Surrogate-model predictions

formula	functional	remark	work of separation [J/m²]
PbSe(100) with a BaMg2As2(10-11) overlayer	surrogate r²SCAN+rVV10	-	0.77
P4/mmm TaRu(111) on Pnma Pt3Ge2(100)	surrogate r²SCAN+rVV10	-	4.36
MgAu(111) with a ScPt(111) overlayer	surrogate r²SCAN+rVV10	-	2.95
NbFeSb(100) with a cubic CdS(110) overlayer	surrogate r²SCAN+rVV10	-	1.52
ScAlCO(01-12) with a Ti6O(10-10) overlayer	surrogate r²SCAN+rVV10	this method failed a lab check: work of separation	2.14
Y4C5(010) with a Hf(10-11) overlayer	surrogate r²SCAN+rVV10	-	3.89
Pm-3m Ni3Si(100) on Fm-3m Ag(100)	surrogate r²SCAN+rVV10	-	2.99
Fm-3m Ir(111) on P63/mmc Ti3SiC2(0001)	surrogate r²SCAN+rVV10	-	6.29
TaC(110) (rock salt type) with a Rh(111) overlayer	surrogate r²SCAN+rVV10	this method has passed no lab check, and failed one on pairs that react	5.27
Rb2O(110) with a ZnGeAs2(110) overlayer	surrogate r²SCAN+rVV10	-	1.21
TiN(001) on Na2O(111) (antifluorite structure)	surrogate r²SCAN+rVV10	this method failed a lab check: a work of adhesion's change between two substrates	0.42
AgMg(110) on LaPO4(010) (monazite structure)	surrogate r²SCAN+rVV10	this method failed a lab check: a work of adhesion's change between two substrates	0.57
GaAs(110) with a NbP(101) overlayer	surrogate r²SCAN+rVV10	this method failed a lab check: work of separation	1.45
MoO2(010) (tugarinovite type) with an AgMg(110) overlayer	surrogate r²SCAN+rVV10	this method has passed no lab check, and failed one on pairs that react	1.87
Hf(0001) with a TbZn(111) overlayer	surrogate r²SCAN+rVV10	-	2.9
PrMg(100) with a HfW2(100) overlayer	surrogate r²SCAN+rVV10	-	3.54
zinc-blende BN(100) with a PdCu3(100) overlayer	surrogate r²SCAN+rVV10	this method failed a lab check: work of separation	2.55
rhombohedral Al2O3(0001) with a RuB2(001) overlayer	surrogate r²SCAN+rVV10	this method failed a lab check: work of separation	1.94
P63/mmc Ru(10-10) on F-43m CuCl(110)	surrogate r²SCAN+rVV10	this method failed a lab check: work of separation	1.86
hexagonal Co(10-10) with a TiSi(210) overlayer	surrogate r²SCAN+rVV10	-	3.73
ZrB2(10-11) with a TiC(100) overlayer	surrogate r²SCAN+rVV10	-	2.93
TiAl(110) with an YPd3(110) overlayer	surrogate r²SCAN+rVV10	-	3.75
ZrOS(100) with an YPt3(100) overlayer	surrogate r²SCAN+rVV10	this method failed a lab check: work of separation	2.54
SrGa4(101) with a Co2MnSn(110) overlayer	surrogate r²SCAN+rVV10	-	2.54